Surrogate-model predictions for real and hypothetical materials (not calculations):

[ML-r2SCAN meta-GGA] Lu₂SO₅ in P2₁/c, no. 14, calculated at 300 K: lattice thermal conductivity κ_pure of isotopically pure material = 2.6 W/(m K)
[ML-r2SCAN+rVV10] Ag₂SiTe₃ in P2₁, no. 4, calculated at 300 K: lattice thermal conductivity κ_pure of isotopically pure material = 0.4 W/(m K)
[ML-r2SCAN+rVV10] Cu₃VSeS₃ in Pmn2₁, no. 31: isotopically pure average lattice thermal conductivity at 300 K (r2SCAN, BTE) = 5 W/(m K)
[ML-r2SCAN meta-GGA] CaCd₂N₂ in I4₁/amd, no. 141, temperature: 300: isotopically pure average lattice thermal conductivity at 300 K (r2SCAN, BTE) = 3 W/(m K)
[ML-r2SCAN meta-GGA] Rb₂CaP₂O₆ in R3̄m, no. 166, temperature: 300: isotopically pure average lattice thermal conductivity at 300 K (r2SCAN, BTE) = 2.3 W/(m K)
[ML-r2SCAN meta-GGA] K₂Pb₄O₇ in R3m, no. 160: isotopically pure average lattice thermal conductivity at 300 K (r2SCAN, BTE) = 1.5 W/(m K)
[ML-r2SCAN+rVV10] Ba₂Sr₂CaScAgTe₇ in P1, no. 1, calculated at 300 K: lattice thermal conductivity κ_pure of isotopically pure material = 1.0 W/(m K)
[ML-r2SCAN meta-GGA] Y4SnGeO8F4 in P-1: isotopically pure average lattice thermal conductivity at 300 K (r2SCAN, BTE) = 3.2 W/(m K)